Estimated by a model fitted to DFT

With ML-estimated HSE06, we obtain for the Cu_B-Ni_B complex in h-BN (space group P63/mmc) a binding energy of the neutral pair of 1.36 eV.

With estimated HSE06, we obtain for B on the Sn sublattice immediately neighbouring Be occupying one Sn site in rutile SnO2 (space group P42/mnm) (remark: shallow levels aren't counted) a transition level above valence band (-2/-3) of 2.21 eV.

With ML-estimated r2SCAN, we obtain for Ni-site Ge with an adjacent Ni vacancy in fluorite-type NiSi2 a migration barrier of 3.07 eV.

With estimated HSE06, we obtain for the Be_In substitutional defect in the first coordination shell of one Sn atom in place of a host In atom in bixbyite In2O3 (space group Ia-3) (remark: shallow levels aren't counted) a transition level above valence band (+1/0) of 0.86 eV.

With ML-predicted r2SCAN, we obtain for diffusing B interstitials, q = +1 in Cu2O (cuprite) a migration barrier of 0.98 eV.

Calculations on a nearest-neighbor pair of P substituting for O and Li at an Al site in α-Al2O3 with ML-estimated HSE06 yield a binding energy (positive if they attract) (Li_Al(-2) + P_O(+3) → Li_Al–P_O(+1)) of 3.84 eV.

With estimated HSE06, we obtain for La on Si's site next to Si on N's site in β-Si3N4 a complex binding energy, La_Si(+1) + Si_N(+1) → La_Si–Si_N(+2) of 3.45 eV.

With estimated HSE06, we obtain for interstitial H next to interstitial Li in polar orthorhombic HfO2 a binding energy, neutral complex from neutral partners of 3.38 eV.

With ML-predicted HSE06, we obtain for Sn occupying one Sr site in the first coordination shell of the P-on-O substitution in tetragonal SrTiO3 (remark: shallow levels aren't counted) a +1/-1 level relative to the VBM of 2.8 eV.

With ML-estimated HSE06, we obtain for As on In's site next to a vacancy of P in zinc-blende InP a binding energy when E_F lies at the valence band's top of -0.43 eV.

With estimated r2SCAN, we obtain for W(i) carrying total charge +6 in YOF (rhombohedral) a migration barrier of 2.79 eV.

Calculations on a single Hf atom replacing Ga as a nearest neighbour of one Cl atom in place of a host P atom in zinc-blende GaP with surrogate HSE06 yield a Fermi-level-dependent binding energy at the conduction band's bottom of 0.68 eV.